# Output of a DFT surrogate for possibly hypothetical materials

melt-quenched amorphous SiN:H (51 at.% Si, 26 at.% N and 23 at.% H, ρ = 2.332 g/cm³)
functional: ML-DFT-r2SCAN
remark: a learned potential made the glass
static dielectric constant: 10.3

amorphous Si67Ga17Co11B5 oxynitride with 46% N
functional: ML-DFT-r2SCAN
remark: a learned potential made the glass
static dielectric constant: 7.5

melt-quenched amorphous Al–Ta–O (34.6 at.% Al, 3.8 at.% Ta and 61.5 at.% O)
functional: ML-DFT-r2SCAN
remark: a learned potential made the glass
static dielectric constant: 9.6

melt-quenched amorphous Hf–Si–Zr–O (28.7 at.% Hf, 3.3 at.% Si, 1.3 at.% Zr and 66.7 at.% O)
functional: ML-DFT-r2SCAN
remark: a learned potential made the glass
static dielectric constant: 17.5